Estimates for ideal, clean interfaces

At the ML-r2SCAN+rVV10 level, the orthorhombic K₂S₃(100)/rhombohedral RbHoO₂(101̄4) interface shows a work of separation W_sep of 0.4 J m⁻². At the ML-r2SCAN+rVV10 level, the tetragonal Hf₂Si(101)/trigonal SrMg₂N₂(0001) interface (remark: this method failed a lab check: work of separation) shows a work of separation W_sep of 2.11 J m⁻². According to ML-r2SCAN+rVV10, the hexagonal Ru(0001)/cubic MgS(100) interface (remark: this method failed a lab check: work of separation) has a work of separation W_sep of 1.5 J m⁻². At the ML-r2SCAN+rVV10 level, the bcc Ra(110)/orthorhombic Ir₂Si(001) interface shows a work of separation W_sep of 2.59 J m⁻². At the ML-r2SCAN+rVV10 level, the fluorite-type NiSi₂(110)/C15 ZrW₂(111) interface shows a work of separation W_sep of 4.46 J m⁻². According to ML-r2SCAN+rVV10, the cubic ScAuSn(100)/cubic BP(100) interface has a work of separation W_sep of 2.07 J m⁻². At the ML-r2SCAN+rVV10 level, Pa-3 CuS2(100) on Pnma Cs2S(001) (remark: this method failed a lab check: work of separation) shows a work of separation W_sep of 0.55 J m⁻². At the ML-r2SCAN+rVV10 level, Pb(001) on Ta-ended TaN(0001) (tungsten carbide structure) (remark: this method has passed no lab check, and failed one on pairs that react) shows a work of separation W_sep of 2.68 J m⁻². According to ML-r2SCAN+rVV10, the fcc Ag(110)/hexagonal Nb₃Se₄(101̄0) interface has a work of separation W_sep of 1.18 J m⁻². According to ML-r2SCAN+rVV10, the orthorhombic SrNbO₃(010)/monoclinic Ni₃Sn₄(001) interface has a work of separation W_sep of 1.76 J m⁻². According to ML-r2SCAN+rVV10, the cubic GaAs(111)B/trigonal Nd₂O₂S(0001) interface has a work of separation W_sep of 1.01 J m⁻². According to ML-r2SCAN+rVV10, the tetragonal TaAs(103)/hexagonal Ti(101̄1) interface has a work of separation W_sep of 3.98 J m⁻². At the ML-r2SCAN+rVV10 level, the fcc Au(110)/orthorhombic PtGe(001) interface shows a work of separation W_sep of 2.16 J m⁻². According to ML-r2SCAN+rVV10, I41md NbAs(001) on Pnma Cd2GeAs4(001) (remark: this method failed a lab check: work of separation) has a work of separation W_sep of 2.52 J m⁻². At the ML-r2SCAN+rVV10 level, the kagome CoSn(0001)/MoSi2-type TaNi₂(001) interface shows a work of separation W_sep of 4.08 J m⁻². According to ML-r2SCAN+rVV10, the orthorhombic Pd₃S(001)/cubic Nb₃Pt(110) interface has a work of separation W_sep of 4.33 J m⁻². At the ML-r2SCAN+rVV10 level, Li(110) on YSi(111) (CrB structure) (remark: this method has passed no lab check, and failed one on pairs that react) shows a work of separation W_sep of 1.37 J m⁻². At the ML-r2SCAN+rVV10 level, Fm-3m HfB12(100) on Fd-3m La2Sn2O7(100) (remark: this method failed a lab check: work of separation) shows a work of separation W_sep of 2.03 J m⁻². At the ML-r2SCAN+rVV10 level, the 4H SiC(112̄0)/pyroxene-type BiGaO₃(001) interface shows a work of separation W_sep of 2.1 J m⁻². According to ML-r2SCAN+rVV10, I4/mmm Bi2O2Se(112) on P212121 BaSiO3(001) has a work of separation W_sep of 0.82 J m⁻². At the ML-r2SCAN+rVV10 level, the tetragonal HgCdTe₂(100) [zincblende (110)]/tetragonal SrTiN₂(001) interface shows a work of separation W_sep of 0.5 J m⁻². At the ML-r2SCAN+rVV10 level, the rhombohedral PdCoO₂(0001)/orthorhombic Bi₂O₂S(110) interface (remark: this method failed a lab check: work of separation) shows a work of separation W_sep of 2.21 J m⁻². According to ML-r2SCAN+rVV10, the cubic InP(110)/orthorhombic Sr₂In₂O₅(100) interface has a work of separation W_sep of 2.28 J m⁻². According to ML-r2SCAN+rVV10, the cubic TiC(100)/tetragonal KN₃(001) interface (remark: this method failed a lab check: work of separation) has a work of separation W_sep of 0.95 J m⁻². At the ML-r2SCAN+rVV10 level, the hexagonal SrPd₅(101̄0)/hexagonal Ru(0001) interface shows a work of separation W_sep of 3.66 J m⁻². At the ML-r2SCAN+rVV10 level, the hexagonal Pt₂Ge(101̄0)/monoclinic Ca₃V₂O₈(100) interface (remark: this method failed a lab check: work of separation) shows a work of separation W_sep of 0.96 J m⁻². At the ML-r2SCAN+rVV10 level, the bcc V(110)/hexagonal BaAg₅(112̄1) interface shows a work of separation W_sep of 2.48 J m⁻². At the ML-r2SCAN+rVV10 level, the hexagonal Co(0001)/rhombohedral SbI₃(0001) interface (remark: this method failed a lab check: work of separation) shows a work of separation W_sep of 0.91 J m⁻². According to ML-r2SCAN+rVV10, Fddd RuAl2(111) on Pnma GdScO3(110) has a work of separation W_sep of 1.6 J m⁻². According to ML-r2SCAN+rVV10, the hexagonal ZrB₂(101̄1)/tetragonal FePt(001) interface has a work of separation W_sep of 4.18 J m⁻². According to ML-r2SCAN+rVV10, the fcc Co(111)/hexagonal Sc₅Si₃(0001) interface has a work of separation W_sep of 3.41 J m⁻². At the ML-r2SCAN+rVV10 level, the rhombohedral BaTiF₆(101̄0)/orthorhombic ZnSiN₂(010) interface shows a work of separation W_sep of 1.47 J m⁻².